Properties predicted by machine learning for materials that may not exist:

1. MgVO(PO₄) in P1̄, triclinic: ML-HSE predicted band gap 2.73 eV
2. CaSr(PO4)F in P21/c: ML-HSE predicted band gap 7.26 eV
3. K₂Sr₂PbO₄ in R3̄m, rhombohedral: ML-HSE predicted band gap 3.42 eV
4. NiSn₂Te₂F₂ in I4mm, tetragonal: ML-HSE predicted band gap 0.00 eV
5. Ba₂Ag₃Se₂S₂ in I4/mmm, tetragonal: ML-HSEsol predicted band gap 0.00 eV
6. Bi₂Ge₂O₇ in Fd3̄m, cubic: ML-HSE predicted band gap 3.88 eV
7. NaCa₂PuO₆ in P2₁/c, monoclinic: ML-HSE predicted band gap 3.44 eV
8. OSe₂ in P6₃/mmc, hexagonal: ML-HSE predicted band gap 0.76 eV
9. V₆In₃RhN₁₀ in Pm3̄m, cubic: ML-HSE predicted band gap 0.00 eV
10. SrCd3Pb2O6 in P3: ML-G0W0 with spin-orbit coupling predicted band gap 2.99 eV
11. Cs₂U₃RuO₁₂ in R3̄m, rhombohedral: ML-HSE predicted band gap 1.94 eV
12. SrMgSnS₄ in P2₁/m, monoclinic: ML-GW (G₀W₀@HSE06) predicted band gap 3.82 eV
13. ordered Sc₀.₂In₀.₈N in Pnnm, orthorhombic: ML-evGW0 predicted band gap 1.32 eV
14. La₂BiInO₇ in Imma, orthorhombic: ML-DD-RSH-CAM predicted band gap 3.29 eV
15. AcZrO2N in Pnma: ML-HSE predicted band gap 2.60 eV
16. CaHI in R-3m: ML-HSE predicted band gap 3.87 eV
17. Ag₂HgSiSe₄ in I4̄2m, tetragonal: ML-G0W0 with spin-orbit coupling predicted band gap 0.82 eV
18. Sr₄Fe₂O₇ in C2/m, monoclinic: ML-HSE predicted band gap 3.88 eV
19. Ca₆Ni₅Sn₃P₃ in Immm, orthorhombic: ML-HSE predicted band gap 0.00 eV
20. Ba₂ScSbO₆ in P2₁/c, monoclinic: ML-evGW0 predicted band gap 6.41 eV
21. C₃₂H₂₈F₆N₈O₄Mn in P1̄, triclinic: ML-HSE predicted band gap 3.46 eV
22. Cs3CuSn4 in Pmmn: ML-HSE predicted band gap 1.09 eV
23. CsSr(NH₂)₃ in P2₁/c, monoclinic: ML-HSE predicted band gap 3.45 eV
24. Li₂CaCoO₄ in I4̄2m, tetragonal: ML-HSE predicted band gap 2.88 eV
25. RbKLi4Se2S in C2/m: ML-HSE predicted band gap 3.65 eV
26. Ca₂Fe₄Tc₂P₇ in P321, trigonal: ML-HSE predicted band gap 0.06 eV
27. Tl₂MgNpS₄ in P2/m, monoclinic: ML-HSE predicted band gap 1.58 eV
28. TlNaAgI₃ in Pc, monoclinic: ML-HSE predicted band gap 3.39 eV
29. Ir₂Si₃O₉ in P6₃/m, hexagonal: ML-HSE predicted band gap 3.96 eV
30. Ta₃Sn₅Se₆O₂₃F₃ in P1, triclinic: ML-HSE predicted band gap 3.62 eV
31. ordered Hg₀.₂₅Cd₀.₇₅Te in P4̄3m, cubic: ML-HSE predicted band gap 1.10 eV
32. LiAg₇Cl₁₂ in Im3̄, cubic: ML-HSE predicted band gap 0.00 eV